cubic ordered Mg0.75Cd0.25Te (P-43m), substitutional Al on the Mg site (Al_Mg), optimal growth conditions for forming the defect
functional: ML-r2SCAN+rVV10 with HSE06 band edges
remark: further charges may be stable
formation energy with Fermi level at valence band top (charge +1): -1.37 eV